At the ML-r2SCAN+rVV10 level, amorphous Ge22Si25Sb4Se49 (remark: a learned potential made the glass) shows a ΔEf of -0.18 eV/atom.
At the ML-r2SCAN+rVV10 level, amorphous Ga45Zn38Si17 oxide (remark: a learned potential made the glass) shows a ΔEf of -2.07 eV/atom.
At the ML-r2SCAN+rVV10 level, amorphous Cr19As21Si23Se37 (remark: a learned potential made the glass) shows a ΔEf of -0.27 eV/atom.
At the ML-r2SCAN+rVV10 level, amorphous (Nb2O5)0.314(TiO2)0.571(La2O3)0.114 (remark: a learned potential made the glass) shows a ΔEf of -3.19 eV/atom.